Compound; Functional; Density ρ [g/cm^3]
melt-quenched amorphous Al2O3–SiO2–Y2O3 (30.5 mol% Al2O3, 58.2 mol% SiO2, 11.3 mol% Y2O3); an ML model of a learned potential; 2.98
melt-quenched amorphous Ge16As10S74 (at.%); an ML model of a learned potential; 2.41
amorphous Si96Ta4 oxide; an ML model of a learned potential; 2.39
melt-quenched amorphous Ga8Si27S65 (at.%); an ML model of a learned potential; 1.91
melt-quenched amorphous Al9Ge20As22Te24Se25 (at.%); an ML model of a learned potential; 4.69
melt-quenched amorphous Si0.42Ti0.36Sr0.15Y0.07O1.44N0.25; an ML model of a learned potential; 3.59
amorphous As17Al15Se68; an ML model of a learned potential; 4.06
melt-quenched amorphous Sc0.59Si0.41O0.91N0.53; an ML model of a learned potential; 3.44
melt-quenched amorphous Ga32As14Se54 (at.%); an ML model of a learned potential; 4.51
melt-quenched amorphous Ga74Te26 (at.%); an ML model of a learned potential; 5.01
melt-quenched amorphous Ga13Ge16As21Te7Se43 (at.%); an ML model of a learned potential; 4.60
melt-quenched amorphous Ga43Ge3Te51S3 (at.%); an ML model of a learned potential; 5.00
melt-quenched amorphous Y2O3–Al2O3–SiO2 (51.4 mol% Y2O3, 39 mol% Al2O3, 9.5 mol% SiO2); an ML model of a learned potential; 4.22
amorphous Si69Zn24Al7 oxynitride with 8% N; an ML model of a learned potential; 2.66
melt-quenched amorphous SiO2–Y2O3–La2O3–TiO2 (64.9 mol% SiO2, 24 mol% Y2O3, 5.8 mol% La2O3, 5.2 mol% TiO2); an ML model of a learned potential; 3.87
melt-quenched amorphous Al2O3–SiO2–La2O3 (40.6 mol% Al2O3, 55.1 mol% SiO2, 4.3 mol% La2O3); an ML model of a learned potential; 2.86